Every entry in this file is a machine-learned estimate of what the listed functional would return, not a calculated or measured result. Some random noise has been added.

Checked the ML-HSE06 full dissociation energy (cost of separating the cluster into a vacancy and individual dopants, all neutral) for a dopant-vacancy complex of composition Zn2Te2V in diamond cubic Si (Fd-3m, #227) and got 9.82 eV.
Estimated binding energy of the complex for neutral defects (> 0 is attractive) for the Ca-B pair (Ca(Si)–B(i)) in zincblende Si0.5Ge0.5 (No. 216, ordered arrangement of the alloy atoms) (ML-HSE06): about 3.2 eV.
Applied to C on Si's site next to Re on Ge's site in zinc-blende SiGe (F-43m, an ordered alloy), ML-HSE06 gives the E_b for neutral pair from neutral constituents (> 0 is attractive) as about 0.77 eV.
Question: For a N–As defect pair (N(i)–As(Ge)) in diamond-cubic Ge (#227), what is the binding energy (neutral pair from neutral constituents, energy released on pairing) in ML-HSE06? Answer: 1.2 eV.
